Surrogate-model predictions

[estimated HSE06] 2H-WSe2, (Be(W)–Mn(i)) defect complex (remark: shallow levels aren't counted): (−1/−2) CTL above the VBM = 1.1 eV
[ML-predicted HSE06] monoclinic HfO2 (space group P2_1/c), interstitial C paired with interstitial vanadium: E_bind (C(i)[−2] + vanadium(i)[+1] ⇌ (C(i)–vanadium(i))[−1], > 0 is attractive) = 2.05 eV
[estimated HSE06] Al1 N1, (P(N)–Ni(i)) defect complex (remark: shallow levels aren't counted): (+1/0) CTL above the VBM = 2.69 eV
[ML-predicted r2SCAN] corundum Al2O3, vacancy-mediated Fe diffusion on the Al sublattice, q = -2: migration barrier = 2.56 eV
[ML-HSE06] 4H-SiC (space group P63mc), Pt on C's site next to Si on C's site: E_bind (E_F at the CBM, > 0 is attractive) = 0.14 eV
[surrogate HSE06] alpha-SnO (space group P4/nmm), Ti on Sn's site next to interstitial H: E_bind (Ti(Sn)[0] + H(i)[+1] ⇌ (Ti(Sn)–H(i))[+1], > 0 is attractive) = 0.13 eV
[ML-predicted r2SCAN] BN (space group P63/mmc), Co migration by the interstitial mechanism, hexagonal, charge 0: migration barrier = 0.19 eV
[ML-predicted HSE06] rutile SnO2, Cu hopping between interstitial positions, q = +3: migration barrier = 0.51 eV